Calculated results with some random noise added

monoclinic HfO2 in P21/c, Sr on Hf's site next to Sr on Hf's site by approximate HSE06 hybrid DFT (remark: the host may rearrange around Sr_Hf–Sr_Hf(-2); the host may rearrange around Sr_Hf(0)) → pairing energy (Sr_Hf²⁻ + Sr_Hf⁰ -> (Sr_Hf–Sr_Hf)²⁻, isolated defects minus complex) 1.33 eV